# Properties predicted by machine learning for materials that may not exist (not simulated directly)

CoS$_{2}$Zn (R$\bar{3}$m); ML-r2SCAN shifted to the HSE06 gap; n(E ⊥ c) at 589 nm: 3.41
Ac2SnCl2 (R-3m); ML-r2SCAN+rVV10 shifted to the HSE06 gap; n(E ⊥ c) at 589 nm: 2.64